Neural-network predictions for known or invented materials (not first-principles results):

| formula | symmetry | method | shear modulus [GPa] |
|---|---|---|---|
| CaBe4V2O10 | P-62c | ML-r2SCAN+rVV10 | 66 |
| Ni2SF2 | #12 | ML-r2SCAN+rVV10 | 38.9 |
| LaGa2AsMg | P21/m | ML-DFT-r2SCAN | 34.3 |
| Ca3InS | #221 | ML-DFT-r2SCAN | 21.7 |
| BaBiO2F | P21/m | ML-DFT-r2SCAN | 15.0 |
| Ti4InSn | #12 | ML-DFT-r2SCAN | 64 |
| Th12Cu6As10P | #167 | ML-r2SCAN+rVV10 | 54 |
| Y27CrIr17 | #1 | ML-DFT-r2SCAN | 32.2 |
| SmAgS2 | #96 | ML-DFT-r2SCAN | 24.4 |
| La5Zn3 | #123 | ML-DFT-r2SCAN | 21.9 |
| Zr6TaSn2Ru5 | P4/mmm | ML-DFT-r2SCAN | 73 |
| Y2CO | #166 | ML-r2SCAN+rVV10 | 103 |